| Crystal | Space group | System | Functional | Ionization energy [eV] |
|---|---|---|---|---|
| Cs2PbSi | I-4c2 | (001) surface, from the bulk band edges | ML-HSE06 | 2.23 |
| Li2Na2GeO4 | P-1 | (1-12)-oriented surface, from the bulk band edges | ML-r²SCAN | 5.35 |